Surrogate-model predictions

monoclinic HfO2, La on the Hf sublattice next to the Hf interstitial
functional: surrogate HSE06
complex binding energy, La_Hf(-1) + Hf_i(0) → La_Hf–Hf_i(-1): 0.5 eV